Estimated by a model fitted to DFT

## monoclinic hafnium oxide (space group P21/c, monoclinic), lithium–vacancy complex (Li_i–V_O)
surrogate HSE06 hybrid DFT results
remark: shallow levels aren't counted
transition level (+/3+) below Ec: 2.29 eV

## h-boron nitride, molybdenum–calcium complex (MoB–CaB)
estimated HSE06 hybrid DFT results
remark: shallow levels aren't counted
double acceptor level (2-/-) below Ec: 0.13 eV

## wurtzite gallium nitride (space group P63mc, hexagonal), oxygen–arsenic complex (ON–AsGa)
ML-HSE06 hybrid DFT results
remark: shallow levels aren't counted
transition level (+/3+) below Ec: 1.91 eV